Neither calculated nor measured, every value below is a machine-learned model's estimate of what the named method would find. Some random noise has been added.

If you need the relaxed work of separation (impurity left on the energetically preferred surface) for Ni(001)/polar orthorhombic hafnia-structured ZrO2(100) with 11.7 atoms of hydrogen per square nanometre between film and substrate (remark: not checked against measurements), ML-r²SCAN gives 0.5 J/m2.
Using ML-r²SCAN, we find that the relaxed work of separation for a layer of In(101) on a substrate of VSi-terminated V3Si(001) with a sheet density of 4.6e14 zirconium atoms per cm² sandwiched between them (remark: not checked against measurements) is about 2.2 J/m2.
The table lists the ML-r2SCAN+rVV10 work of separation for corundum-structured In2O3(01-12) coated with Co(0001), with sulfur at 0.26 monolayer coverage at the boundary (remark: this method failed a lab check: a work of adhesion's change between two substrates) as about 0.70 J/m2.
According to ML-r2SCAN+rVV10, the relaxed adhesion energy (work per area to split the interface, minimized over which surface keeps the impurity) for a layer of Pd(111) on a substrate of OsO2(110) with 10.0 hydrogen atoms per square nanometre sandwiched between them (remark: this method has passed no lab check, and failed one on pairs that react) equals 1.5 J/m2.
In the ML-r²SCAN description of the interface between Ce(111) and C54-structured TiSi2(111) containing 5.2 atoms/nm² of boron (remark: not checked against measurements), the relaxed film-substrate work of separation is about 2.4 J/m2.
For the work of adhesion (energy per area to part the interface into relaxed surfaces, leaving the impurity where the energy is lower) for an interface holding chlorine at a coverage of 0.44 ML between Cu(001) and CoSi(110) (remark: this method has passed no lab check, and failed one on pairs that react), the ML-r2SCAN+rVV10 value is about 0.5 J/m2.
Density functional theory with ML-r²SCAN puts the relaxed work of separation (cost per unit area of detaching the film, with the impurity on the more favourable face) for Au(001) on RuSi(110) with 8.4e14 silicon atoms per square centimetre between them (remark: not checked against measurements) at about 2.1 J/m2.
